Machine-learning estimates, not calculations

1. ferroelectric orthorhombic hafnium oxide, vanadium interstitial paired with Zr substituting for Hf: estimated DFT-HSE06 (remark: shallow levels aren't counted) (0/+1) donor level above the valence band 4.18 eV